Estimated by a model fitted to DFT

Within ML-r²SCAN+rVV10, a Cu2O(110)/RbBr(110) stack is found to have a work of separation W_sep of 0.75 J m-2.
Within ML-r²SCAN+rVV10, a BaNbO3(100)/KZnF3(100) stack (remark: this method failed a lab check: work of separation) is found to have a work of separation W_sep of 2.23 J m-2.
Within ML-r²SCAN+rVV10, an Ir(100)/TiO2(100) [P42/mnm] stack (remark: this method failed a lab check: work of separation) is found to have a work of separation W_sep of 1.33 J m-2.
a MoP2(010)/TiB(001) stack was studied in ML-r²SCAN+rVV10, where its work of separation W_sep equals 2.88 J m-2.
an AgAlTe2(101)/YF3(010) stack was studied in ML-r²SCAN+rVV10, where its work of separation W_sep equals 0.68 J m-2.
Within ML-r²SCAN+rVV10, Nb(110) on Cu2O(111) (cuprite structure) (remark: this method failed a lab check: a work of adhesion's change between two substrates) is found to have a work of separation W_sep of 3.17 J m-2.
an IrO2(100)/HfGeO4(112) stack was studied in ML-r²SCAN+rVV10 (remark: this method failed a lab check: work of separation), where its work of separation W_sep equals 2.3 J m-2.
RuB2(210) covered by Ta(110) was studied in ML-r²SCAN+rVV10 (remark: this method has passed no lab check, and failed one on pairs that react), where its work of separation W_sep equals 5.04 J m-2.
P42/mnm RuO2(100) on P4/nmm PaAs2(001) was studied in ML-r²SCAN+rVV10, where its work of separation W_sep equals 2.96 J m-2.
Within ML-r²SCAN+rVV10, a BaAgSb(0001)/MgV2O6(001) stack is found to have a work of separation W_sep of 0.48 J m-2.
a Pd7Se4(110)/NaHoS2(0001) stack was studied in ML-r²SCAN+rVV10 (remark: this method failed a lab check: work of separation), where its work of separation W_sep equals 0.78 J m-2.
an In6WO12(11-20)/TlCl(110) stack was studied in ML-r²SCAN+rVV10, where its work of separation W_sep equals 0.75 J m-2.
an YB2(10-11)/NiSb2(010) stack was studied in ML-r²SCAN+rVV10, where its work of separation W_sep equals 1.7 J m-2.
a ZnGa2O4(100)/Ba2MgWO6(100) stack was studied in ML-r²SCAN+rVV10, where its work of separation W_sep equals 1.84 J m-2.
Pm-3n V3Sn(110) on P4/mmm MnIr(110) was studied in ML-r²SCAN+rVV10, where its work of separation W_sep equals 4.99 J m-2.
Within ML-r²SCAN+rVV10, a PtSi(101)/PrPt2(110) stack is found to have a work of separation W_sep of 3.1 J m-2.
a Nb3B4(001)/Ag3Sn(001) stack was studied in ML-r²SCAN+rVV10, where its work of separation W_sep equals 3.06 J m-2.
Within ML-r²SCAN+rVV10, Pm-3m MgAg(100) on P63mc AlN(11-20) (remark: this method failed a lab check: work of separation) is found to have a work of separation W_sep of 1.67 J m-2.
SrHfO3(001) covered by Al3Sc(111) was studied in ML-r²SCAN+rVV10 (remark: this method failed a lab check: a work of adhesion's change between two substrates), where its work of separation W_sep equals 1.3 J m-2.
Within ML-r²SCAN+rVV10, I-42m Cu2CdSnS4(001) on Pnma Sb2S3(101) is found to have a work of separation W_sep of 0.3 J m-2.
Within ML-r²SCAN+rVV10, a SrNiF6(10-10)/SrS(100) stack is found to have a work of separation W_sep of 0.87 J m-2.
a Nb(110)/Ni3Si(100) stack was studied in ML-r²SCAN+rVV10, where its work of separation W_sep equals 5.18 J m-2.
Within ML-r²SCAN+rVV10, a SrMg2N2(0001)/LiI(111) stack is found to have a work of separation W_sep of 0.61 J m-2.
Within ML-r²SCAN+rVV10, an Er(0001)/K2PtCl6(111) stack (remark: this method failed a lab check: work of separation) is found to have a work of separation W_sep of 2.26 J m-2.
Within ML-r²SCAN+rVV10, a Hf(10-10)/LuPO4(110) stack (remark: this method failed a lab check: work of separation) is found to have a work of separation W_sep of 1.38 J m-2.
Pm-3m TmAu(110) on Pmc21 AlInN2(010) [wurtzite (10-10)] was studied in ML-r²SCAN+rVV10 (remark: this method failed a lab check: work of separation), where its work of separation W_sep equals 2.66 J m-2.
Within ML-r²SCAN+rVV10, P63/mmc AuSn(10-10) on Fm-3m TbAs(100) is found to have a work of separation W_sep of 1.04 J m-2.
Within ML-r²SCAN+rVV10, a cubic La2O3(110)/CaZrO3(001) stack is found to have a work of separation W_sep of 1.56 J m-2.
Within ML-r²SCAN+rVV10, a Ho(0001)/cubic TaN(100) stack is found to have a work of separation W_sep of 2.91 J m-2.
Within ML-r²SCAN+rVV10, an Ir2P(110)/MoN(10-11) stack is found to have a work of separation W_sep of 3.32 J m-2.
Within ML-r²SCAN+rVV10, a GaSb(110)/ZnGeP2(110) stack is found to have a work of separation W_sep of 0.93 J m-2.
an In(110)/CaMg2Bi2(0001) stack was studied in ML-r²SCAN+rVV10 (remark: this method failed a lab check: work of separation), where its work of separation W_sep equals 0.73 J m-2.